Predictions of a model fitted to DFT for possibly hypothetical materials (not first-principles results):

[ML-r2SCAN] AlPdAu (I4mm): color coordinate L* = 81
[ML-r2SCAN] Ag₃Sn₂Si₂ (C2/m): color coordinate L* = 83
[ML-r2SCAN] LaZn₅SnAu₂ (P2/m): color coordinate L* = 84
[ML-r2SCAN] LaNbGa₃MoO₆ (Cm): color coordinate L* = 66